Predictions of a model fitted to DFT for real and hypothetical materials:

an ML model of a learned potential run on amorphous germanium-antimony-sulfur (41 at.% Ge, 34 at.% Sb and 25 at.% S) finished: density = 4.82 g/cc
an ML model of a learned potential run on amorphous Si32.2Ti2.4O57.5N7.8 finished: density = 2.35 g/cc
an ML model of a learned potential run on amorphous Si14.8Ta8.7Ti6.5La2.3O67.7 finished: density = 4.15 g/cc
an ML model of a learned potential run on amorphous germanium-arsenic-antimony (39 at.% Ge, 56 at.% As and 5 at.% Sb) finished: density = 4.90 g/cc
an ML model of a learned potential run on amorphous arsenic-antimony-tellurium-selenium (15 at.% As, 9 at.% Sb, 66 at.% Te and 10 at.% Se) finished: density = 5.62 g/cc
an ML model of a learned potential run on amorphous Si0.64Al0.2Mg0.16O1.74 finished: density = 2.39 g/cc
an ML model of a learned potential run on amorphous gallium-selenium-sulfur (25 at.% Ga, 9 at.% Se and 66 at.% S) finished: density = 2.91 g/cc
an ML model of a learned potential run on amorphous Si20.9Y10.6Ti5.1O54.5N8.9 finished: density = 3.46 g/cc
an ML model of a learned potential run on amorphous germanium-silicon-sulfur (14 at.% Ge, 5 at.% Si and 81 at.% S) finished: density = 2.09 g/cc
an ML model of a learned potential run on amorphous germanium-antimony (52 at.% Ge and 48 at.% Sb) finished: density = 5.41 g/cc
an ML model of a learned potential run on amorphous La78Ga22 oxynitride with 20% N finished: density = 5.66 g/cc
an ML model of a learned potential run on amorphous Si16Ta14.8O69.1 finished: density = 4.42 g/cc